Machine-learning estimates, not calculations

Fd-3m LiZn(111) on P-3m1 BaMg2P2(0001)
functional: ML-r2SCAN+rVV10
remark: this method failed a lab check: work of separation
work per unit area to separate the interface into two free surfaces: 1.34 J m⁻²

orthorhombic YSi(111)/tetragonal Zr3Ge(100)
functional: ML-r2SCAN+rVV10
work per unit area to separate the interface into two free surfaces: 2.47 J m⁻²

tetragonal TiSb2(101)/tetragonal PdS(110)
functional: ML-r2SCAN+rVV10
remark: this method failed a lab check: work of separation
work per unit area to separate the interface into two free surfaces: 1.55 J m⁻²

full-Heusler Co2FeAl(110)/orthorhombic SrSnO3(001)
functional: ML-r2SCAN+rVV10
remark: this method failed a lab check: work of separation
work per unit area to separate the interface into two free surfaces: 2.24 J m⁻²

Fd-3m LuIr2(111) on P312 SrGeTeO6(0001)
functional: ML-r2SCAN+rVV10
remark: this method failed a lab check: work of separation
work per unit area to separate the interface into two free surfaces: 1.99 J m⁻²

bcc Cs(110)/cubic VH2(111)
functional: ML-r2SCAN+rVV10
work per unit area to separate the interface into two free surfaces: 0.63 J m⁻²

tetragonal Co2B(101)/hexagonal Cd(0001)
functional: ML-r2SCAN+rVV10
work per unit area to separate the interface into two free surfaces: 2.07 J m⁻²

Pt(111) deposited on monazite-type LaPO4(001)
functional: ML-r2SCAN+rVV10
remark: this method failed a lab check: a work of adhesion's change between two substrates
reversible work per unit area to separate the interface into two free surfaces: 0.87 J m⁻²